# A fitted model's guesses for possibly hypothetical materials

- cubic cobalt palladium selenide (Co8PdSe8) [Fm-3m, No. 225]: ML-r²SCAN widest gap in the phonon density of states 11 cm⁻¹
- hexagonal chromium nitride (Cr5N6) [P6_3/mcm, No. 193], V_N (q = 0), N-rich growth conditions: ML-r²SCAN formation energy of the unrelaxed defect 1.9 eV
- tetragonal Mg2Co5OB2 [P4/mbm, No. 127]: ML-r²SCAN density 6.4 g cm⁻³
- Mg7In12Sn [R-3]: ML-r²SCAN volume 25 Å^3/atom